These calculated values have been blurred a little, so none is exact

Formula & Symmetry & System & Method & Remark & Result \\
\hline
diamond-cubic Ge & - & complex of a P_Ge substitution and an O interstitial & approximate HSE06 & - & binding energy (positive if they attract) (Fermi level at mid-gap) 0.46 eV \\
MgO & Fm-3m & Al_Mg-Ti_Mg complex & approximate HSE06 & - & reaction energy gain for Al_Mg(+1) + Ti_Mg(0) + e⁻ → Al_Mg–Ti_Mg(0) 0.25 eV \\
tungstenite (WS2) & P63/mmc & complex of Cl at a S site and Mo in place of one W atom & approximate HSE06 & - & binding energy of the +1 complex 0.03 eV \\
β-Ga2O3 & C2/m & Fe_Ga-Li_i complex & approximate HSE06 & - & fixed-charge binding energy for Fe_Ga(+1) + Li_i(+1) → Fe_Ga–Li_i(+2) -0.42 eV \\
hexagonal La2O3 & - & N at an O site paired with a missing O atom & approximate HSE06 & a level of N_O–v_O may be missing & energy of the 0/-1 transition above the valence band top 4.85 eV \\
diamond cubic Si & - & B on the Si sublattice paired with substitutional Zn on the Si site at nearest-neighbour distance & approximate HSE06 & - & association energy for B_Si(-1) + Zn_Si(0) → B_Si–Zn_Si(-1) 0.27 eV \\
rhombohedral LiTaO3 & - & P on interstitial sites with charge +3 & approximate HSE06 & - & migration barrier (within the (0 0 1) plane) 3.24 eV \\
GaP & - & Sb atom at an interstitial site [-1], zinc-blende & approximate r2SCAN & - & migration enthalpy (in all three dimensions) 1.63 eV \\
polar orthorhombic HfO2 & - & first-neighbour pair formed by F on the O sublattice and N substituting for O & approximate HSE06 & - & pair binding energy for a Fermi level at mid-gap -0.04 eV \\
monoclinic ZrO2 & - & nearest-neighbor pair of a F atom at an interstitial site and substitutional La on the Zr sublattice & approximate HSE06 & F_i can rearrange into a lower defect & binding energy (positive if they attract) (La_Zr(-1) + F_i(-1) → La_Zr–F_i(-2)) 0.63 eV \\
beta-Si3N4 & - & C on Si's site next to C on Si's site & approximate HSE06 & - & energy lowering upon pairing, C_Si(-2) + C_Si(0) → C_Si–C_Si(-2) 1.51 eV \\
4H-SiC & P63mc & fluorine replacing a carbon atom & approximate HSE06 & - & transition level above valence band (+3/+1) 0.8 eV \\
SiGe, ordered as zinc blende (the real alloy is random) & - & V_Ge-H_i pair & approximate HSE06 & v_Ge–H_i(-2) can rearrange into a lower defect; v_Ge–H_i(-3) can rearrange into a lower defect; at or just beyond a band edge in HSE06 & E(-2/-3) − E_VBM 1.38 eV \\
wurtzite GaN & - & Mg on Ga's site next to a vacancy of Ga & approximate HSE06 & Mg_Ga–v_Ga can rearrange into a lower defect & binding energy (positive if they attract) (Mg_Ga(-1) + v_Ga(-1) → Mg_Ga–v_Ga(-2)) -0.12 eV \\
litharge-type SnO & - & interstitial Cl atom with charge +1 & approximate r2SCAN & - & hopping barrier for long-range diffusion (within the (0 0 1) plane) 1.34 eV \\
α-quartz GeO2 & - & nearest-neighbour configuration of N substituting for O and Hf at a site normally held by Ge & approximate HSE06 & - & binding energy (positive if they attract) (Hf_Ge(0) + N_O(0) → Hf_Ge–N_O(0)) -0.3 eV \\